Approximate values: calculated results with some random noise added.

Approximate HSE06 with spin–orbit coupling predicts the electron barrier from the first layer into the second for In0.0625Al0.9375As0.5P0.5/InxAl1−xAs (x = 0.125), pseudomorphic on GaAs(001) to be about 0.22 eV.
The approximate r2SCAN+rVV10 with HSE06 band edges value of the valence offset (film less substrate) for the bismuth oxyiodide (001)/cadmium telluride (100) interface is about -1.89 eV.
[approximate r2SCAN] The segregation energy (from the interior of GaN) for substitutional As on the N site at the AlN/GaN(0001) interface (2.85×10¹⁴ per cm²) is 0.02 eV.
Checked the approximate r2SCAN with HSE06 band edges electron barrier for platinum deposited on gallium nitride (0001) (remark: this method failed its lab check) and got about 1.71 eV.
With the approximate HSE06 functional, the binding energy (positive if they attract) (between neutral defects) for Sn on Si's site next to a vacancy of Si in diamond cubic Si (Fd-3m) works out to 1.35 eV.
Within approximate r2SCAN+rVV10 with HSE06 band edges, the valence offset (film less substrate) for the GST124 (0001)/magnesium titanate (0001) interface comes to 1.8 eV.
Approximate HSE06 predicts the transition level above valence band (+2/0) for the nitrogen vacancy paired with a hydrogen interstitial in Si2N2O (#36) (remark: v_N–H_i(0) can rearrange into a lower defect; v_N–H_i can rearrange into a lower defect) to be 2.21 eV.
Density functional theory with approximate HSE06 with spin–orbit coupling puts the electron barrier from the first layer into the second for In0.125Ga0.875P0.875Sb0.125/GaAs on GaAs(001) at about 0.0 eV.
Applied to magnesium on the aluminum site paired with the aluminum vacancy in sapphire (Al2O3) (remark: Mg_Al–v_Al(+2) can rearrange into a lower defect; the host may rearrange around Mg_Al–v_Al(+2); Mg_Al–v_Al(+1) can rearrange into a lower defect; the host may rearrange around Mg_Al–v_Al(+1); Mg_Al–v_Al can rearrange into a lower defect), approximate HSE06 gives the transition level below conduction band (+2/+1) as 7.58 eV.
As for Zn0.5Cd0.5S0.125Se0.125Te0.75/MgS1−xTex (x = 0.5625), pseudomorphic on GaSb(001), the electron barrier from the first layer into the second with approximate HSE06 with spin–orbit coupling comes out at about 0.84 eV.
The approximate r2SCAN+rVV10 value of the unrelaxed work of separation for monolayer h-BN on Ti(11-20) is 1.4 J/m².
Based on approximate r2SCAN, the migration barrier (in all three dimensions) for migration of the Fe_B–V_B pair in zinc blende BAs (charge state -3, unpaired electrons: 1) (remark: If the spin changes on the way, to 3 unpaired electrons, the barrier in r2SCAN could be as low as 2.51 eV; In HSE06 the form with 3 unpaired electrons is 0.38 eV lower, and its own barrier is 2.86 eV; In r2SCAN, in the smaller cell, this record's own spin lies at only 2.30 eV at the highest saddle of the path with 3 unpaired electrons) is estimated at 3.4 eV.
The approximate r2SCAN number for the upper bound on the migration barrier (in all three dimensions) of bromine interstitial migration in β-Ga2O3 (charge state -1) (remark: In r2SCAN a form with the displaced host atom further from the guest, or the host further rearranged, lies up to 0.2 eV below the lowest compact form) is 3.35 eV.
Modelling LaAlxSc1−xO3 (x = 0.25)/lead metastannate, pseudomorphic on PbSnO3(001) with approximate dielectric-dependent hybrid with spin–orbit coupling, one finds that the hole barrier from the first layer into the second is about -0.73 eV.
If you need the electron barrier for ytterbium deposited on gallium phosphide (110) (remark: this method failed a lab check: a barrier's change between two contacts on one III–V crystal; this method failed a lab check: a barrier's change between two nitrides or other such compounds on Si or Ge), approximate r2SCAN with HSE06 band edges gives about 0.79 eV.
For the electron barrier of niobium disilicide (0001) on top of SrCuAs (0001) (remark: this method failed a lab check: a barrier's change between two metals on one substrate), approximate r2SCAN+rVV10 with HSE06 band edges yields 0.8 eV.
In approximate r2SCAN+rVV10, the work of separation associated with a cesium peroxide (010)/lead selenide (111) stack is 0.53 J/m².
